SrGe2Ac2O8 (space group Pnma) / ML-DFT-r2SCAN / electron polaron coupling constant α: 2.47
Ca3P6O6N8 (space group P-3) / ML-DFT-r2SCAN / electron polaron coupling constant α: 4.3
double perovskite Ca2CoTaO6 / ML-DFT-r2SCAN / electron polaron coupling constant α: 1.84
NaAsS2 (space group #9) / ML-r2SCAN+rVV10 and r2SCAN / electron polaron coupling constant α: 1.36
Ba2La2Se5 (space group #63) / ML-r2SCAN+rVV10 and r2SCAN / electron polaron coupling constant α: 2.26
SrMnH4 (space group #36) / ML-DFT-r2SCAN / electron polaron coupling constant α: 2.35
In2Nb4O11 (space group #167) / ML-DFT-r2SCAN / electron polaron coupling constant α: 2.90
Sr2MgSbAs (space group #36) / ML-r2SCAN+rVV10 and r2SCAN / electron polaron coupling constant α: 0.85
ordered K0.5Na0.5H2N (space group #81) / ML-DFT-r2SCAN / electron polaron coupling constant α: 3.66
NaBaBi (space group #189) / ML-r2SCAN+rVV10 and r2SCAN / electron polaron coupling constant α: 0.45
lanthanum scandium oxide (space group #221) / ML-DFT-r2SCAN / electron polaron coupling constant α: 2.95
Ga2MoO6 (space group R-3c) / ML-DFT-r2SCAN / electron polaron coupling constant α: 2.09
AgMn2YSe4 (space group #8) / ML-r2SCAN+rVV10 and r2SCAN / electron polaron coupling constant α: 1.58
Ac4Bi2S9 (space group #215) / ML-r2SCAN+rVV10 and r2SCAN / electron polaron coupling constant α: 1.78
CuBi(NO4)Cl2 (space group P212121) / ML-DFT-r2SCAN / electron polaron coupling constant α: 9.7
RbSrIO6 (space group #149) / ML-DFT-r2SCAN / electron polaron coupling constant α: 4.0